Estimated by a model fitted to DFT

The Ge_Al-Li_Al complex in α-Al2O3 was studied in ML-HSE06 (remark: shallow levels aren't counted), where its transition level above valence band (+1/0) equals 0.85 eV.